Surrogate-model predictions

Formula; Symmetry; System; Method; Migration barrier [eV]
cubic ZnSe; F-43m; diffusion of the In_Zn-V_Zn complex, zinc-blende, q = -1; estimated HSE06; 1.54
C; Fd-3m; W migration by the interstitial mechanism, diamond-cubic, charge +1; ML-estimated r2SCAN; 2.83
monoclinic Al2O3; C2/m; diffusion of the As_O-V_O complex, θ-phase, q = -1; surrogate HSE06; 4.23
ZrO2; P42/nmc; As migration by the interstitial mechanism, tetragonal, charge +5; surrogate r2SCAN; 2.7